* Ba3SrY2As2O12 (space group R3): ML-DFT (r2SCAN) elastic tensor component C11 257 GPa
* La3TaGa11 (space group I41md): ML-DFT (r2SCAN) elastic tensor component C11 135 GPa
* MgSc5SiSnC2 (space group I4/mmm): ML-DFT (r2SCAN) elastic tensor component C11 219 GPa
* LaTm3O4 (space group Pm-3n): ML-DFT (r2SCAN) elastic tensor component C11 306 GPa
* Y8Cr4Sn3BiO28 (space group C2221): ML-r²SCAN+U elastic tensor component C11 320 GPa
* Tm4Ge7B2Ir7Rh5 (space group Im-3m): ML-DFT (r2SCAN) elastic tensor component C11 339 GPa
* LaVO4 (space group P4/nbm): ML-DFT (r2SCAN) elastic tensor component C11 193 GPa
* LaMo2BiO9 (space group C2/c): ML-DFT (r2SCAN) elastic tensor component C11 109 GPa
* Ba2InSnS5 (space group Cmc21): ML-r²SCAN+rVV10 elastic tensor component C11 90 GPa
* LuNi4Ir (space group F-43m): ML-DFT (r2SCAN) elastic tensor component C11 312 GPa
* Rh2Be3Se3 (space group R-3): ML-DFT (r2SCAN) elastic tensor component C11 143 GPa
* La4Al14Ni5Pd5 (space group P4mm): ML-DFT (r2SCAN) elastic tensor component C11 183 GPa
* MgFe3Cu4Bi8O24 (space group R3): ML-r²SCAN+U and HSE06 elastic tensor component C11 222 GPa
* LaSc4Rh5 (space group P4/mmm): ML-DFT (r2SCAN) elastic tensor component C11 195 GPa
* GdCoGa5 (space group P4/mmm): ML-DFT (r2SCAN) elastic tensor component C11 193 GPa
* Ba2Ag3Ga (space group Imm2): ML-DFT (r2SCAN) elastic tensor component C11 50 GPa
* NaZnGeN3(NP) (space group P212121): ML-DFT (r2SCAN) elastic tensor component C11 257 GPa
* La4MgRu2Ga (space group R-3m): ML-DFT (r2SCAN) elastic tensor component C11 85 GPa
* Y2Ru3AuSn4 (space group P2/m): ML-DFT (r2SCAN) elastic tensor component C11 165 GPa
* PbSnAu5 (space group C2/c): ML-r²SCAN+U elastic tensor component C11 119 GPa
* CaIrF5 (space group C2/c): ML-DFT (r2SCAN) elastic tensor component C11 164 GPa
* Ca24Tl8C7N (space group Cmcm): ML-DFT (r2SCAN) elastic tensor component C11 82 GPa
* Zn2GeSb3 (space group Cc): ML-DFT (r2SCAN) elastic tensor component C11 78 GPa
* CeCr4As12 (space group Im-3): ML-DFT (r2SCAN) elastic tensor component C11 184 GPa